Rough figures, taken from calculations and perturbed at random

We ran approximate HSE06 hybrid DFT on P-site S neighboring P-site O in indium phosphide and found that its pairing energy (O(P)¹⁺ + S(P)¹⁺ -> (O(P)–S(P))²⁺, positive means attraction) is -0.4 eV.
When a C self-interstitial neighboring C-site P in 4H-silicon carbide is calculated with approximate HSE06 hybrid DFT, the pairing energy (Fermi level in the middle of the gap, positive means attraction) is 0.05 eV.
When Cd-site Na neighboring Cd-site Na in cadmium telluride is calculated with approximate HSE06 hybrid DFT (remark: a lower state of Na_Cd–Na_Cd(0) may be missing), the pairing energy (Na(Cd)¹⁻ + Na(Cd)¹⁻ + 2 h⁺ -> (Na(Cd)–Na(Cd))⁰, positive means attraction) is 1.07 eV.
We ran approximate HSE06 hybrid DFT on H at an interstitial site neighboring As-site S in gallium arsenide and found that its pairing energy (neutral pair from neutral constituents, positive means attraction) is 1.79 eV.
When Ga-site Ge neighboring Ga-site C in gallium nitride is calculated with approximate HSE06 hybrid DFT, the pairing energy (C(Ga)¹⁺ + Ge(Ga)¹⁺ -> (C(Ga)–Ge(Ga))²⁺, positive means attraction) is -0.23 eV.
When substitutional Si neighboring substitutional As in cubic diamond (carbon) is calculated with approximate HSE06 hybrid DFT, the pairing energy (Fermi level at the valence band maximum, positive means attraction) is -1.88 eV.
When an O self-interstitial neighboring Hf-site Zr in ferroelectric orthorhombic hafnium oxide is calculated with approximate HSE06 hybrid DFT, the pairing energy (Zr(Hf)⁰ + Oᵢ⁰ -> (Zr(Hf)–Oᵢ)⁰, positive means attraction) is 0.34 eV.
We ran approximate HSE06 hybrid DFT on Mg on Hf's site next to W on Hf's site in HfZrO4 (Pc) (an ordered alloy) and found that its pairing energy (Mg(Hf)²⁻ + W(Hf)¹⁺ -> (Mg(Hf)–W(Hf))¹⁻, positive means attraction) is 0.74 eV.
We ran approximate HSE06 hybrid DFT on Zr-site Si neighboring Zr-site Nb in m-zirconia and found that its pairing energy (Nb(Zr)¹⁺ + Si(Zr)⁰ -> (Nb(Zr)–Si(Zr))¹⁺, positive means attraction) is 0.16 eV.
When C on Si's site next to In on Si's site in diamond cubic Si (Fd-3m) is calculated with approximate HSE06 hybrid DFT, the pairing energy (neutral pair from neutral constituents, positive means attraction) is 0.7 eV.
When a N monovacancy neighboring Si-site Ti in β-silicon nitride is calculated with approximate HSE06 hybrid DFT, the pairing energy (Ti(Si)⁰ + V(N)¹⁻ -> (Ti(Si)–V(N))¹⁻, positive means attraction) is 1.96 eV.
We ran approximate HSE06 hybrid DFT on F on O's site next to interstitial H in theta-Al2O3 (C2/m) and found that its pairing energy (Fermi level in the middle of the gap, positive means attraction) is -0.35 eV.
We ran approximate HSE06 hybrid DFT on Al on Zn's site next to interstitial O in InGaZnO4 (P2/m) (an ordered alloy) and found that its pairing energy (Al(Zn)¹⁺ + Oᵢ²⁻ -> (Al(Zn)–Oᵢ)¹⁻, positive means attraction) is 1.65 eV.
When a nitrogen–aluminum divacancy in aluminum nitride is calculated with approximate HSE06 hybrid DFT (remark: v_Al can rearrange into a lower defect), the pairing energy (V(Al)²⁻ + V(N)¹⁺ -> (V(Al)–V(N))¹⁻, positive means attraction) is 2.94 eV.
We ran approximate HSE06 hybrid DFT on Li at an interstitial site neighboring Si-site Sn in quartz (silica) (P3₂21) and found that its pairing energy (neutral pair from neutral constituents, positive means attraction) is 2.59 eV.
When substitutional P neighboring substitutional As in germanium is calculated with approximate HSE06 hybrid DFT, the pairing energy (As(Ge)¹⁺ + P(Ge)¹⁺ + e⁻ -> (As(Ge)–P(Ge))¹⁺, positive means attraction) is 0.14 eV.